Calculated results with some random noise added

[approximate HSE06] Hf0.5Zr0.5O2 in hafnia's polar orthorhombic form, with Hf and Zr in alternate (001) planes, vacant oxygen site beside substitutional tungsten on the hafnium sublattice: binding energy (positive if they attract) (between neutral defects) = 0.51 eV
[approximate HSE06] wurtzite GaN, Ca on Ga's site next to Zn on Ga's site (remark: the host may rearrange around Ca_Ga–Zn_Ga(+1)): +1/-1 charge-state transition energy above the VBM = 0.43 eV
[approximate HSE06] zinc-blende GaAs, Mg_Ga-H_i complex: binding energy (positive if they attract) (Mg_Ga(-1) + H_i(-1) → Mg_Ga–H_i(-2)) = -0.02 eV
[approximate HSE06] 2H-MoS2 (P63/mmc), substitutional W on the Mo site with the S vacancy as its nearest neighbour: binding energy of the pair in charge state 0 = -0.01 eV
[approximate r2SCAN] bulk 2H-WSe2, interstitially diffusing La with charge +3 (remark: r2SCAN's barrier changed by -0.38 eV from the smaller supercell to the larger, so it may not be converged in the cell's size): kinetic barrier to long-range diffusion (within the (0 0 1) plane) = 1.63 eV
[approximate HSE06] HfSiO4 (I41/amd), F on O's site next to interstitial H: E_B (neutral) = 3.46 eV
[approximate r2SCAN] La2O3 (P-3m1), Si migration by the interstitial mechanism, hexagonal, charge 0: migration barrier (within the (0 0 1) plane) = 1.16 eV
[approximate r2SCAN] germanium, Sb on the Ge site paired with a Ge vacancy in charge state -2, unpaired electrons: 1 (remark: At the lowest form or the saddle a carrier is only weakly bound, and spreads over much of the supercell; The program warned of excitonic_instability at the lowest form or on the highest hop, so an electronic state may not be the lowest): long-range migration barrier (in all three dimensions) = 0.82 eV
[approximate HSE06] β-Ga2O3, first-neighbour pair formed by Zn occupying one Ga site and a vacancy on the Ga sublattice (remark: Zn_Ga–v_Ga can rearrange into a lower defect; v_Ga(+1) can rearrange into a lower defect; the host may rearrange around v_Ga(+1); v_Ga can rearrange into a lower defect): binding energy (positive if they attract) (Zn_Ga(-1) + v_Ga(+1) → Zn_Ga–v_Ga(0)) = 0.41 eV
[approximate HSE06] α-Al2O3, La on Al's site next to a vacancy of O (remark: a lower state of La_Al–v_O(+3) may be missing): location of ε(+3/+2) above the valence band edge = 0.4 eV
[approximate DFT (r2SCAN)] ordered zinc blende SiGe, vanadium diffusing interstitially, q = 0, unpaired electrons: 1 (remark: If the spin changes on the way, to 5 unpaired electrons, the barrier in r2SCAN could be as low as 0.89 eV; If the spin changes on the way, to 5 unpaired electrons, the barrier in HSE06 could be as low as 0.68 eV; If the spin changes on the way, to 3 unpaired electrons, the barrier in r2SCAN could be as low as 1.07 eV; If the spin changes on the way, to 3 unpaired electrons, the barrier in HSE06 could be as low as 0.86 eV): 3D migration energy barrier Em = 1.61 eV
[approximate HSE06] HfO2 (Pca21), O vacancy beside Al in place of one Hf atom: energy gain upon Al_Hf(-1) + v_O(+1) → Al_Hf–v_O(0) = 1 eV